# Machine-learning estimates for known or invented materials (not calculations)

film of CuAu(101) on BaO(110) by ML-r2SCAN+rVV10 with HSE06 band edges -> electron injection barrier 1.22 eV
film of Ag(001) on 4H-structured SiC(10−10) by ML-r2SCAN+rVV10 with HSE06 band edges -> electron injection barrier 1.75 eV
film of Pd(111) on rutile-structured GeO2(101) by ML-r2SCAN+rVV10 with HSE06 band edges -> electron injection barrier 1.00 eV
film of Ti(0001) on 4H-structured SiC(11−20) by ML-r2SCAN+rVV10 with HSE06 band edges -> electron injection barrier 1.26 eV
Fe(110) on ZrO2-ended BaZrO3(001) (cubic perovskite structure) by ML-r2SCAN+rVV10 with HSE06 band edges -> electron injection barrier 1.34 eV
film of Au(001) on BaO(001) by ML-r2SCAN+rVV10 with HSE06 band edges -> electron injection barrier 2.30 eV
Sr(111) on SrO-ended SrTiO3(001) (cubic perovskite structure) by ML-r2SCAN+rVV10 with HSE06 band edges -> electron injection barrier 0.09 eV
In(101) on MgCO3(10−14) (calcite structure) by ML-r2SCAN+rVV10 with HSE06 band edges -> electron injection barrier 2.35 eV
film of Rh(111) on PbWO4(101) by ML-r2SCAN+rVV10 with HSE06 band edges -> electron injection barrier 2.17 eV
Co(0001) on ZnAl2O4(001) (spinel structure) by ML-r2SCAN+rVV10 with HSE06 band edges -> electron injection barrier 2.65 eV
film of In(101) on Y2O3(110) by ML-r2SCAN+rVV10 with HSE06 band edges -> electron injection barrier 1.92 eV
film of Ta(110) on quartz-structured GeO2(0001) by ML-r2SCAN+rVV10 with HSE06 band edges -> electron injection barrier 0.72 eV
film of Sn(100) on SnO2(100) by ML-r2SCAN+rVV10 with HSE06 band edges -> electron injection barrier -0.66 eV
Pd(001) on TiO2(001) (anatase structure) by ML-r2SCAN+rVV10 with HSE06 band edges -> electron injection barrier 0.64 eV
film of Ir(001) on HfSiO4(101) by ML-r2SCAN+rVV10 with HSE06 band edges -> electron injection barrier 3.95 eV
film of Ag(001) on LaOCl(001) by ML-r2SCAN+rVV10 with HSE06 band edges -> electron injection barrier 1.44 eV
CoAl(110) on CaO(110) (rock salt structure) by ML-r2SCAN+rVV10 with HSE06 band edges -> electron injection barrier 1.98 eV
film of Cr(110) on LaPO4(001) by ML-r2SCAN+rVV10 with HSE06 band edges -> electron injection barrier 2.77 eV
Co(0001) on LiF(001) (rock salt structure) by ML-r2SCAN+rVV10 with HSE06 band edges -> electron injection barrier 6.43 eV
Cu3Au(111) on SiC(10−10) (4H structure) by ML-r2SCAN+rVV10 with HSE06 band edges -> electron injection barrier 1.79 eV
Ni(001) on ZnF2(110) (rutile structure) by ML-r2SCAN+rVV10 with HSE06 band edges -> electron injection barrier 1.71 eV
film of Mo(110) on AlN(11−20) by ML-r2SCAN+rVV10 with HSE06 band edges -> electron injection barrier 2.68 eV
film of Ru(0001) on LaInO3(001) by ML-r2SCAN+rVV10 with HSE06 band edges -> electron injection barrier 1.49 eV
film of Cu3Au(111) on PbO(001) by ML-r2SCAN+rVV10 with HSE06 band edges -> electron injection barrier 0.78 eV